Surrogate-model predictions

Q: What does ML-predicted r²SCAN+rVV10 give for hcp Tl (101̄0)/bcc Mo (111)?
A: The interface separation energy is 2.22 J/m2.

Task: estimate the ML-predicted r²SCAN+rVV10 result for tetragonal Zr₂Si (101)/cubic DyH₂ (110).
Answer: interface separation energy 1.88 J/m2

Task: estimate the ML-predicted r²SCAN+rVV10 result for cubic HfRu (110)/marcasite-type OsSb₂ (010) (remark: this method failed a lab check: work of separation).
Answer: interface separation energy 2.52 J/m2

Q: What does ML-predicted r²SCAN+rVV10 give for tetragonal Fe₂B (211)/orthorhombic BeSiN₂ (010) (remark: this method failed a lab check: work of separation)?
A: The interface separation energy is 2.23 J/m2.

Task: estimate the ML-predicted r²SCAN+rVV10 result for TiSi₂ (111) [Fddd]/AuCu3-type TmIn₃ (110).
Answer: interface separation energy 1.95 J/m2

Task: estimate the ML-predicted r²SCAN+rVV10 result for hexagonal PtSn (101̄1)/tetragonal TiAl (110).
Answer: interface separation energy 3.31 J/m2

Task: estimate the ML-predicted r²SCAN+rVV10 result for I41md NbP(001) on P4/nmm Ba2OTe(001) (remark: this method failed a lab check: work of separation).
Answer: interface separation energy 1.17 J/m2

Task: estimate the ML-predicted r²SCAN+rVV10 result for hexagonal C (0001)/tetragonal Ba₂SnO₄ (001) (remark: this method failed a lab check: work of separation).
Answer: interface separation energy 0.4 J/m2

Q: What does ML-predicted r²SCAN+rVV10 give for orthorhombic ScGe (010)/monoclinic Cu₂SnS₃ (010) (remark: this method failed a lab check: work of separation)?
A: The interface separation energy is 1.72 J/m2.

Q: What does ML-predicted r²SCAN+rVV10 give for fcc Ni (100)/orthorhombic Ag₂O₃ (010) (remark: this method failed a lab check: work of separation)?
A: The interface separation energy is 5.41 J/m2.

Task: estimate the ML-predicted r²SCAN+rVV10 result for hexagonal C (0001)/tetragonal Cu₂HgGeS₄ (110) (remark: this method failed a lab check: work of separation).
Answer: interface separation energy 0.25 J/m2

Task: estimate the ML-predicted r²SCAN+rVV10 result for hexagonal Cd (101̄0)/rock-salt ErAs (100).
Answer: interface separation energy 1.05 J/m2